Surrogate-model predictions

According to ML-predicted r²SCAN+rVV10, BaNb4O6(001)/NiSb(10-11) has an interface separation energy of 1.5 J m⁻². According to ML-predicted r²SCAN+rVV10, Pm-3m SmRh(100) on P6/mmm TaB2(10-12) has an interface separation energy of 4.35 J m⁻². At the ML-predicted r²SCAN+rVV10 level, Im-3m Li(110) on Fm-3m NaF(100) (remark: this method failed a lab check: work of separation) shows an interface separation energy of 0.51 J m⁻². According to ML-predicted r²SCAN+rVV10, Pnma PbCl2(100) on Fm-3m AgBr(100) has an interface separation energy of 0.32 J m⁻². According to ML-predicted r²SCAN+rVV10, CaTiO3(010)/tetragonal BaTiO3(110) has an interface separation energy of 0.86 J m⁻². According to ML-predicted r²SCAN+rVV10, Nb3Au(100)/TaAs(103) has an interface separation energy of 2.95 J m⁻². According to ML-predicted r²SCAN+rVV10, P4/mmm CoPt(001) on F-43m CdS(100) (remark: this method failed a lab check: work of separation) has an interface separation energy of 2.43 J m⁻². At the ML-predicted r²SCAN+rVV10 level, NbAs(001)/Gd2Ti2O7(100) (remark: this method failed a lab check: work of separation) shows an interface separation energy of 1.2 J m⁻². According to ML-predicted r²SCAN+rVV10, I4/mcm Zr2Ni(101) on P-6m2 MoC(10-10) has an interface separation energy of 4.77 J m⁻². According to ML-predicted r²SCAN+rVV10, cubic ZnS(110)/Rb2S3(100) has an interface separation energy of 0.59 J m⁻². According to ML-predicted r²SCAN+rVV10, TaB(010)/rhombohedral BaTiO3(11-20) (remark: this method failed a lab check: work of separation) has an interface separation energy of 2.68 J m⁻². According to ML-predicted r²SCAN+rVV10, Cd(10-10)/SrZn2P2(10-11) (remark: this method failed a lab check: work of separation) has an interface separation energy of 0.69 J m⁻². At the ML-predicted r²SCAN+rVV10 level, Ni2Si(101)/Pt2Si(112) shows an interface separation energy of 3.25 J m⁻². At the ML-predicted r²SCAN+rVV10 level, P3121 Te(10-10) on I-42m Cu2CdSiTe4(103) shows an interface separation energy of 0.33 J m⁻². At the ML-predicted r²SCAN+rVV10 level, CuAl2(110)/α-W(110) shows an interface separation energy of 4.15 J m⁻². At the ML-predicted r²SCAN+rVV10 level, YPd3(111)/ScAl3(100) shows an interface separation energy of 3.29 J m⁻². At the ML-predicted r²SCAN+rVV10 level, Ni3Si(111)/rhombohedral MoS2(0001) (remark: this method failed a lab check: work of separation) shows an interface separation energy of 1.09 J m⁻². At the ML-predicted r²SCAN+rVV10 level, HfGe2(001)/TaN(10-11) [P-6m2] shows an interface separation energy of 3.45 J m⁻². At the ML-predicted r²SCAN+rVV10 level, AcH2(111)/PbSe(100) (remark: this method failed a lab check: work of separation) shows an interface separation energy of 1.15 J m⁻². At the ML-predicted r²SCAN+rVV10 level, ZrTe(10-10)/RuSe2(100) (remark: this method failed a lab check: work of separation) shows an interface separation energy of 0.46 J m⁻². At the ML-predicted r²SCAN+rVV10 level, LaPd3(100)/SrNbO3(101) shows an interface separation energy of 2.78 J m⁻². According to ML-predicted r²SCAN+rVV10, HfRu(100)/NiSi2(110) has an interface separation energy of 4.28 J m⁻². According to ML-predicted r²SCAN+rVV10, CuS(0001)/PbTe(110) (remark: this method failed a lab check: work of separation) has an interface separation energy of 0.8 J m⁻². According to ML-predicted r²SCAN+rVV10, Ti(10-10)/AlF3(10-14) (remark: this method failed a lab check: work of separation) has an interface separation energy of 1.56 J m⁻².